# Values estimated by a neural network for real and hypothetical materials

Formula; Space group; Theory; Result
ScF3; P63/mmc; ML-r2SCAN meta-GGA; estimated change in band gap per unit volumetric strain -5.1 eV
Y2HfZrAg2S8; Cmce; ML-r2SCAN meta-GGA; estimated volume deformation potential of the minimum direct band gap 2.4 eV